Estimates, from a fitted model

Columns: ML-estimated band gap E_g [electron-volts]; ML-estimated incompressibility [GPa]
KH$_{2}$Br$_{3}$O$_{9}$, 5.2 19
NaZn$_{2}$NCl$_{2}$O$_{3}$, 4.3 26
Tl$_{2}$SiHgSe$_{4}$, 1.5 27
ZnO0.59Se0.41, 2.3 100
SrV$_{2}$Cu$_{2}$O$_{8}$, 1.8 63
CsO$_{1.7765}$S$_{0.0935}$ (I4/mmm), 3.1 22
Y$_{5}$TeRh$_{3}$O$_{11}$, 1.5 140
GaSnPSe, 1.0 41
GeAg$_{8}$O$_{6}$, 1.5 80
HgS$_{0.97}$Se$_{0.03}$, 1.3 43
KSn$_{3}$, 0.54 23
PbS0.95Se0.05, 0.45 53
NaSn3Te3, 0.71 23
Dy3AlP2Se9, 1.7 48
CsBiO$_{2}$ (R$\bar{3}$m), 2.9 24
Na0.98Fe0.3Co0.7O2, 1.5 140